the NaCl(100)/YInO3(11-20) heterointerface was studied in ML-r²SCAN+rVV10 with HSE06 band edges, where its band offset VBM(NaCl) − VBM(YInO3) equals -1.04 eV. the PtGe(001)/RbO(011) interface was studied in ML-r²SCAN+rVV10 (remark: this method failed a lab check), where its work of separation equals 0.48 J m-2.